Please note that all values here are machine-learned estimates of the indicated method's results, not actual calculations or measurements. Some random noise has been added.

The neutral-state binding energy that ML-HSE06 assigns to an extra Nb atom between lattice sites with one Co atom in place of a host In atom as its nearest neighbour in bixbyite In2O3 is 3.04 eV.
For Rh(001) on baddeleyite-type HfO2(-111) with 6.9e14 atoms/cm² of O trapped beneath the film (remark: this method failed a lab check: a work of adhesion's change between two substrates), the ML-r2SCAN+rVV10 relaxed separation work is 1.44 J/m2.
The ML-r2SCAN prediction for the relaxed work of separation of Ni2B(101) (CuAl2 structure) coated with Rh(111), with 2.4e14 atoms/cm² of F at the boundary (remark: not checked against measurements) is 2.8 J/m2.
The entry for orthorhombic perovskite-type LaScO3(100) covered first with an amount of N equivalent to 0.46 ML and then with Cu(111) (remark: not checked against measurements) records the ML-r2SCAN relaxed separation energy per unit area as 0.08 J/m2.
With the ML-r2SCAN functional, the dopant segregation energy for interstitial Nb at an interface site in the Y5Ge3/Si(001) stack (remark: an idealized interface) works out to -1.8 eV.
The defect-pair binding energy that ML-HSE06 assigns to a single N atom replacing O and Fe at an interstitial site in adjacent positions in the ZnO lattice (remark: all defects neutral) is about 2.60 eV.
Based on ML-HSE06, the binding energy (separated minus paired, all defects neutral) for Mn on the Ge sublattice with one vanadium atom in place of a host Ge atom as its nearest neighbour in SiGe, ordered as zinc blende (the real alloy is random) is estimated at 1.0 eV.
